Properties predicted by machine learning for possibly hypothetical materials (not calculations)

When monoclinic CsNaSiTeS2 [C2/m] is calculated with ML-r2SCAN+rVV10, the widest phonon gap is 100 cm-1.
When monoclinic Ba3Al6Ge2O16 [C2] is calculated with ML-r²SCAN, the widest phonon gap is 58 cm-1.
We ran ML-r²SCAN on Ba2B2GeO7 [Cmcm] and found that its widest phonon gap is 138 cm-1.
We ran ML-r²SCAN on laurionite (lead chloride hydroxide) and found that its widest phonon gap is 2687 cm-1.
We ran ML-r²SCAN on hexagonal SnZn2 [P63/mmc] and found that its widest phonon gap is 2 cm-1.
When triclinic S12H8CaN2O4 [P-1] is calculated with ML-r2SCAN+rVV10, the widest phonon gap is 1830 cm-1.
We ran ML-r2SCAN+rVV10 on cubic LaCaAuMg [F-43m] and found that its widest phonon gap is 17 cm-1.
When tetragonal AgMg2AlTe4 [I-42m] is calculated with ML-r2SCAN+rVV10, the widest phonon gap is 80 cm-1.
When monoclinic Ba3Mn2Ru4O14F2 [C2/m] is calculated with ML-r2SCAN+U, the widest phonon gap is 24 cm-1.
We ran ML-r²SCAN on tetragonal Pd9Ge2Ca [P4/mmm] and found that its widest phonon gap is 7 cm-1.
We ran ML-r2SCAN+U+rVV10 on CsNaPuCl6 [P-31c] and found that its widest phonon gap is 40 cm-1.
We ran ML-r2SCAN+rVV10 on tetragonal ordered BI1.2Cl1.8 [I4122] and found that its widest phonon gap is 271 cm-1.
When orthorhombic Ac2Se2Te [Immm] is calculated with ML-r2SCAN+rVV10, the widest phonon gap is 2 cm-1.
We ran ML-r²SCAN on cubic ruthenium diselenide and found that its widest phonon gap is 0 cm-1.
We ran ML-r2SCAN+rVV10 on tetragonal Ba3Y2S6 [I4/mmm] and found that its widest phonon gap is 11 cm-1.
When tetragonal TlTbMo2O8 [P4/nnc] is calculated with ML-r²SCAN, the widest phonon gap is 328 cm-1.